Estimates for ideal, clean interfaces

crystal; method; work of separation [J/m²]
TiC(100) [Fm-3m] covered by PaAs(100) [Fm-3m]; ML-predicted r2SCAN+rVV10; 1.66
Fm-3m Th(111) on Pnnm CrB4(001); ML-predicted r2SCAN+rVV10; 3.44
SnS(100) [Pnma] covered by MgSiAs2(100) [I-42d]; ML-predicted r2SCAN+rVV10; 0.48
I4/mcm Nb5Si3(101) on Pnnm CuSe2(010); ML-predicted r2SCAN+rVV10; 3.42